# Properties predicted by machine learning for real and hypothetical materials (not first-principles results)

## Fe₅₇Nb₂₀Ta₁₆Cr₇ glass (at.%)
ML-r²SCAN results
remark: a learned potential made the glass
formation energy per atom (E_form): 0.20 eV per atom

## amorphous Ge₁₁Si₂₀Te₄₀S₂₉ (at.%)
ML-r2SCAN+D3 results
remark: a learned potential made the glass
formation energy per atom (ΔEf): -0.22 eV per atom

## Ra₂AuScO₄ (radium gold scandium oxide) [P4/mmm, tetragonal], 300 K
ML-r²SCAN results
phonon thermal conductivity of the isotopically pure crystal: 3.4 W/m-K

## NiTl₂Te₄ (nickel thallium telluride) [P-3m1, trigonal]
ML-r²SCAN results
bulk modulus K: 24.2 GPa